Machine-learning estimates, not calculations

Calculations on the He interstitial in charge state +2 in SiC [F-43m] (3C) with ML-estimated HSE06 yield a migration energy of 2.25 eV.